These calculated values have been blurred a little, so none is exact.

Note on the interface of Si₀.₅Ge₀.₅ grown on (110) silicon (remark: the alloy is an ordered stand-in): valence band offset (Si0.5Ge0.5 less Si) with approximate hybrid DFT (HSE06) is about 0.24 eV.
With approximate hybrid DFT (HSE06), the transition level above valence band (+1/0) for the vacancy–fluorine complex (V_O–F_O) in ferroelectric orthorhombic hafnia is about 4.9 eV.
Q: What is the approximate hybrid DFT (HSE06) binding energy (positive if they attract) (between neutral defects) for the sulfur–sulfur complex (S_Ge–S_Ge) in germanium? A: 1.55 eV.
[approximate DFT (r2SCAN)] The energy relative to the main interface site (in place of In, in the interior of InP) for Sc_Ga or Sc_In at the In₀.₅Ga₀.₅As/InP(001) interface (1.43×10¹⁴ per cm²) is about 0.00 eV.
In this work, the binding energy (positive if they attract) (Fermi level at mid-gap) for the hafnium–beryllium complex (Hf_Al–Be_Al) in aluminum nitride at the approximate hybrid DFT (HSE06) level is 0.65 eV.
Approximate r2SCAN+rVV10 puts the work of separation for Pt(001)/wolframite-type MgWO₄(010) (remark: this method failed a lab check: a work of adhesion's change between two substrates) at about 1.15 J/m².
For Li migration by the vacancy mechanism in ZnTe (F-43m, zinc-blende, on Zn's site, paired with a vacancy of Zn, charge -3) (remark: The guest and the vacancy have formal charges of one sign, so they may repel, and be kept together only by the definition), approximate DFT (r2SCAN) gives the top of the highest hop in which the guest moves as about 0.41 eV.
For C on O's site next to F on O's site in HfZrO4 (Pc, an ordered alloy), the metastable transition level below conduction band (+1/0) expected from approximate hybrid DFT (HSE06) is about 2.54 eV.
Within the approximate DFT (r2SCAN) approximation, the lowest energy found relative to the nearest pair (charge -1, 4.61 Å apart) for P on S's site next to W on Mo's site in 2H-MoS2 (P63/mmc) takes the value -0.23 eV.
Approximate hybrid DFT (HSE06) | the tin–gallium complex (Sn_Zn–Ga_Zn) in zinc oxide | binding energy (positive if they attract) (between neutral defects) | about 0.21 eV
The approximate DFT (r2SCAN) data give the lowest energy found relative to the nearest pair (charge 0, 3.74 Å apart) for P on N's site next to Sc on Ga's site in wurtzite GaN (P63mc) as about -0.2 eV.
Approximate DFT (r2SCAN) top of the highest hop in which the guest moves for diffusion of tungsten-site ruthenium via tungsten vacancies in tungsten: about 1.10 eV.
